In [#194], dilute-limit Se incorporation / ML-r2SCAN / solution energy relative to the elemental solute: 0.0 eV
C20H12N2O4Sn [#2] / ML-HSE06 / estimated bandgap energy: 2.7 eV
Sr4TaFe2RuO12 [Cmce] / ML-r2SCAN+U / mh*: 2.0 m₀
amorphous Mg43Ta36Ba21 oxide / ML-r2SCAN+rVV10 (remark: a learned potential made the glass) / Young's modulus (Y): 83 GPa
1L-WS2 contacted by Cu(100) / ML-r2SCAN+rVV10 / unrelaxed work of adhesion: 0.9 J/m^2
MoO12Re2Sr2 [#15], temperature: 300 / ML-r2SCAN / isotopically pure average lattice thermal conductivity at 300 K (r2SCAN, BTE): 1.0 W/(m·K)
Y2ZnF8 [I-4] / ML-r2SCAN / static k value: 10
I solute in Al at 750 K / ML-r2SCAN / intergranular segregation free energy: -1.8 eV
Co2NiO6Sr [#63] / ML-r2SCAN / electron effective mass m*: 4 m₀
Au5Sn on a GaSb(001) substrate / ML-r2SCAN / interface energy: 0.2 J/m^2
Mg3Fe5Mo4O16 [P-1] / ML-r2SCAN+U / electron effective mass m*: 10 m₀
RuAl(110) coating on Si-terminated X1 oxyorthosilicate-type La2SiO5(010) / ML-r2SCAN+rVV10 (remark: this method failed a lab check) / work of interfacial separation per unit area: 1.0 J/m^2
CoAl on an InAlP2(110) substrate / ML-r2SCAN / interface energy: 1.3 J/m^2
Tl2HfSe3 [P21/m], As on Se's site / ML-HSE06 (remark: further charges may be stable) / E(0/-1) - E_VBM: 0.0 eV
I4/mcm RbN3(112) on Fd-3m Ge(100) / ML-r2SCAN+rVV10 with HSE06 band edges / hole barrier from RbN3 into Ge: -3.4 eV
NbRu6O5 [Cmmm] / ML-r2SCAN / K0: 267 GPa